Surrogate-model predictions

| crystal | symmetry | case | theory | remark | result |
|---|---|---|---|---|---|
| BeO | P6₃mc | migration of the Se(O)–V(O) pair, wurtzite, charge state 0 | ML-predicted r²SCAN | - | migration barrier 5.39 eV |
| 4H-SiC | P6₃mc | Na-F pair (Naᵢ–Fᵢ) | ML-predicted HSE | - | association energy for Fᵢ[+1] + Naᵢ[+1] ⇌ (Fᵢ–Naᵢ)[+2] (energy released on pairing) 0.13 eV |
| w-AlN | - | Cl-Nb pair (Clᵢ–Nb(Al)) | ML-estimated HSE | shallow levels aren't counted | acceptor level (0/-1) below E_c 1.25 eV |
| zircon-type HfSiO₄ | - | Cu-Br pair (Cuᵢ–Br(O)) | ML-estimated HSE | shallow levels aren't counted | transition level (0/-2) above E_v 6.17 eV |
| alpha-Al2O3 | R-3c | Cl on O's site next to P on O's site | ML-predicted HSE | shallow levels aren't counted | double donor level (+2/+1) below E_c 5.58 eV |
| GeO₂ | P3₁21 | N interstitial migration, α-quartz, charge state +1 | ML-estimated r²SCAN | - | migration barrier 1.45 eV |
| BAs | F4̄3m | Se interstitial migration, zinc-blende, charge state +1 | surrogate r²SCAN | - | migration barrier 1.72 eV |
| Si₃N₄ | P6₃/m | Mn interstitial migration, β-phase, charge state +3 | estimated r²SCAN | - | migration barrier 0.26 eV |
| SiO₂ | P3₂21 | C interstitial migration, α-quartz, charge state +2 | ML-predicted r²SCAN | - | migration barrier 1.46 eV |
| HfO₂ | Pca2₁ | Cr interstitial migration, polar orthorhombic, charge state +2 | ML-HSE | - | migration barrier 2.75 eV |
| baddeleyite (ZrO₂) | - | Mn-C pair (Mnᵢ–C(O)) | estimated HSE | shallow levels aren't counted | double acceptor level (-1/-2) above E_v 4.53 eV |
| GaP | F4̄3m | migration of the B(Ga)–V(Ga) pair, zinc-blende, charge state -3 | ML-estimated r²SCAN | - | migration barrier 2.32 eV |